Approximate values from a learned model (not simulated directly):

With ML-r2SCAN, we obtain for Ce₃Mg₃MnZn₈Cu₈ (P1) an estimated E_gap of 0.00 eV.